Estimates for ideal, clean interfaces

ML-estimated r2SCAN+rVV10 gives Pm-3m MgPd(111) on Pm-3m YbHg(111) a work of separation of 2.39 J/m2.

ML-estimated r2SCAN+rVV10 gives trigonal CdAs2O6(10-11) deposited on triclinic Te3SeO8(001) a work of separation of 0.65 J/m2.

ML-estimated r2SCAN+rVV10 gives Fd-3m NdPt2(100) on I4/mmm NbPd3(001) a work of separation of 4.07 J/m2.

ML-estimated r2SCAN+rVV10 gives Pbca PdSe2(001) on P4/nmm PrOI(001) a work of separation of 0.32 J/m2.

ML-estimated r2SCAN+rVV10 predicts that tetragonal NbPd3(001) deposited on trigonal TiTe2(0001) has a work of separation of 1.69 J/m2.

ML-estimated r2SCAN+rVV10 gives Fd-3m PrMg2(110) on Fm-3m YH2(110) a work of separation of 1.69 J/m2.

ML-estimated r2SCAN+rVV10 predicts that tetragonal Pt3Ge(101) deposited on tetragonal MnAl(201) has a work of separation of 3.76 J/m2.

ML-estimated r2SCAN+rVV10 predicts that Pm-3m Ca3SnO(110) on Fm-3m CdF2(110) has a work of separation of 2.28 J/m2.